Neural-network predictions for real and hypothetical materials:

ML-DFT-r2SCAN run on Ge35Si7Se29S29 glass (remark: a learned potential made the glass) finished: ε(0) = 13
ML-DFT-r2SCAN run on amorphous W59Te41 oxide (remark: a learned potential made the glass) finished: ε(0) = 19